Estimates, from a fitted model

Columns: ML-estimated heat of formation [eV per atom]; ML-estimated volume per atom [Å³ per atom]
AgRhSe2 (R-3m): -0.35 19.9
AuCu2: -0.07 13.6
AlCo2Ni: -0.31 11.6
ErCuS6W2Br: -1.00 22
Mg2S3: -1.30 19.5
AsBaH7: -0.19 12.6
LiScF4: -3.93 11.2
TmAs5S14 (P1): -0.35 25
NaZnBr3: -1.42 29
SiTe2H4O10: -1.45 10.4
LiZr2BiO6: -2.84 12.9
TiIn8: -0.11 24
MgSb: -0.37 27
Ca2B3 (C2/m): -0.36 15.2
COF2: -1.55 13.2
CsRhO2: -1.24 21